Approximate values: calculated results with some random noise added.

For migration of the Cr_Cu–V_Cu pair in copper (Cu) (Fm-3m, no. 225, fcc), approximate r²SCAN gives the single-vacancy formation energy as about 0.9 eV.
At the approximate r²SCAN level, the upper bound on the 3D migration barrier for migration of the P_N–V_N pair in aluminum nitride (AlN) (P6_3mc, no. 186, wurtzite, singly positive) is about 5.0 eV.
The predicted change in n-type Schottky barrier height for the Ga_Si defect with 2 Ge and 2 Si in its coordination shell at site 1 in plane 2 of the Si0.5Ge0.5/a-Ti0.50(Si,Ge)0.50 junction (wide sample 7), using approximate r²SCAN (Ansatz, on VASP's structure), is 0.06 eV.
The approximate r²SCAN data give the 3D migration barrier for interstitial tin diffusion in scandia (Sc2O3) (Ia-3, no. 206, bixbyite, net charge 0) as 2.67 eV.
Approximate HSE06 predicts the pair binding energy for (Si_As–V_B)^{2-} formed from Si_As^{-} + V_B^{-} (positive = bound) for a silicon dopant on an arsenic site adjacent to a boron vacancy (Si_As–V_B) in cubic boron arsenide to be about -0.05 eV.
The approximate r²SCAN+rVV10 functional places the energy per unit area to separate the interface into unrelaxed slabs for ML PdSe2/Al(111) (remark: the sheet didn't stay whole) at about 1.95 J m⁻².
System: a carbon-on-silicon antisite adjacent to interstitial nitrogen (C_Si–N_i) in 4H-silicon carbide (remark: C_Si–N_i(0) can rearrange into a lower defect; C_Si–N_i can rearrange into a lower defect; N_i can rearrange into a lower defect); functional: approximate HSE06; pair binding energy for neutral pair from neutral constituents (positive = bound): about 2.2 eV.
For a bilayer with LaOI on top of ZrNCl, the conduction band offset Ec(top layer) − Ec(bottom layer) at the approximate r²SCAN+rVV10 with HSE06 band edges level of theory is 2.18 eV.
